Neural-network predictions for real and hypothetical materials (not calculations).

Task: estimate the ML-HSE06 hybrid DFT result for Be2P2Zn [P-3m1, #164].
Answer: estimated band-gap energy 0.8 eV

Q: What does ML-HSE06 hybrid DFT give for InS6ScY2 [R3, #146]?
A: The estimated band-gap energy is 2.8 eV.